Formula & Symmetry & System & Functional & Remark & Transition level above valence band (+1/0) [eV] \\
\hline
K3IO5 & Cmcm, #63 & oxygen-site vacancy & ML-r²SCAN with HSE06 band edges & further charges may be stable & 1.44 \\
Cd4SSe3 & P-43m, #215 & selenium-on-cadmium antisite & ML-HSE06 hybrid DFT & further charges may be stable & 0.52 \\
Mg2TeS & P3m1, #156 & magnesium self-interstitial & ML-HSE06 hybrid DFT & further charges may be stable & 2.31 \\
AlAsO4 & Pbcn, #60 & carbon-on-arsenic substitution & ML-DD-RSH-CAM & further charges may be stable & 1.53 \\
TlGaAs2 & I-42d & As on Tl's site & ML-DD-RSH-CAM & further charges may be stable & 0.26 \\
AgZnInSe3 & Cm, #8 & samarium-on-silver substitution & ML-HSE06 hybrid DFT & further charges may be stable; 4f levels left out & 0.94 \\
SrSnO3 & I4/mcm, #140 & sulfur-on-tin substitution & ML-r²SCAN with HSE06 band edges & further charges may be stable & 1.65 \\
MgHf2O5 & Cmcm, #63 & hafnium self-interstitial & ML-HSE06 hybrid DFT & further charges may be stable & 5.54 \\
ZrTiO4 & I4_1/a, #88 & lithium interstitial defect & ML-r²SCAN with HSE06 band edges & further charges may be stable & 4.10 \\
CuBSe2 & I-42d, #122 & germanium-on-copper substitution & ML-DD-RSH-CAM & further charges may be stable & 1.79 \\
In4As3P & P-43m & Se on P's site & ML-DD-RSH-CAM & further charges may be stable & 0.70 \\
CuZnAlSe3 & Cm & Al on Zn's site & ML-r²SCAN with HSE06 band edges & further charges may be stable & 1.75 \\
FrLi3S2 & C2/m, #12 & fluorine-on-francium substitution & ML-DD-RSH-CAM & further charges may be stable & 1.21 \\
ZnHfN2 & I41/amd & Ge on Zn's site & ML-r²SCAN with HSE06 band edges & further charges may be stable & 1.82 \\
Al2InGaTe6 & P2_1, #4 & tellurium-on-gallium antisite & ML-DD-RSH-CAM & further charges may be stable & 0.61 \\
Lu2IrRuO8 & Amm2 & V on Ir's site & ML-DD-RSH-CAM & further charges may be stable & 0.77 \\
C4H12BN & P-1, #2 & boron self-interstitial & ML-r²SCAN with HSE06 band edges & further charges may be stable & 3.92 \\
diamond (C) & - & sodium interstitial defect & ML-DD-RSH-CAM & further charges may be stable & 4.42 \\
BaMo2TeO9 & P2_1, #4 & oxygen self-interstitial & ML-r²SCAN with HSE06 band edges & further charges may be stable & 1.42 \\
MgCdSe2 & I-42d, #122 & magnesium-on-selenium antisite & ML-DD-RSH-CAM & further charges may be stable & 2.57 \\
Si3N4 & P31c & P on Si's site & ML-HSE06 hybrid DFT & further charges may be stable & 4.44 \\
BaSb2F12 & P-1 & O on F's site & ML-HSE06 hybrid DFT & further charges may be stable & 1.59 \\
MoSnO4 & P2/c, #13 & tin-site vacancy & ML-r²SCAN with HSE06 band edges & further charges may be stable & 0.55 \\
SrLaAsSe & R3m, #160 & oxygen-on-arsenic substitution & ML-HSE06 hybrid DFT & further charges may be stable & 1.32 \\
CaHfS3 & Pnma, #62 & gadolinium-on-calcium substitution & ML-r²SCAN with HSE06 band edges & further charges may be stable; 4f levels left out & 2.35 \\
HgSe & P3_221, #154 & nitrogen-on-selenium substitution & ML-HSE06 hybrid DFT & further charges may be stable & 0.39 \\
Sn7GeO16 & Immm, #71 & hydrogen interstitial defect & ML-r²SCAN with HSE06 band edges & further charges may be stable & 2.81 \\
CaSnSi3O9 & P-6c2, #188 & silicon-on-tin antisite & ML-r²SCAN with HSE06 band edges & further charges may be stable & 1.04 \\
Bi2S3 & Fddd & N on S's site & ML-r²SCAN with HSE06 band edges & further charges may be stable & 0.35 \\
MgSnAs2 & C2/c, #15 & tin self-interstitial & ML-HSE06 hybrid DFT & further charges may be stable & 0.85 \\
SiV2O7 & P6_3/m, #176 & sulfur-on-oxygen substitution & ML-HSE06 hybrid DFT & further charges may be stable & 2.05 \\
K2NaRuF6 & P2_1/c, #14 & fluorine self-interstitial & ML-HSE06 hybrid DFT & further charges may be stable & 0.25 \\